Values estimated by a neural network for real and hypothetical materials (not calculations)

ML-r2SCAN meta-GGA run on a-As0.34Te0.29Ge0.23S0.14 (remark: a learned potential made the glass) finished: static dielectric constant = 17.2
ML-r2SCAN meta-GGA run on a-Ta0.64Te0.33Si0.03O2.32 (remark: a learned potential made the glass) finished: static dielectric constant = 19.2
ML-r2SCAN meta-GGA run on a-Se0.62Zn0.31Sb0.07 (remark: a learned potential made the glass) finished: static dielectric constant = 14.3
ML-r2SCAN meta-GGA run on amorphous Ni74Ti26 oxide (remark: a learned potential made the glass) finished: static dielectric constant = 16.8